These calculated values have been blurred a little, so none is exact

At the approximate HSE06 level, a nearest-neighbor pair of a Mg_Hf substitution and C replacing an O atom in polar orthorhombic HfO2 (remark: the host may rearrange around C_O(+6); C_O(+6) may not be converged) shows a binding energy (positive if they attract) (C_O(+6) + Mg_Hf(-2) → C_O–Mg_Hf(+4)) of 2.4 eV.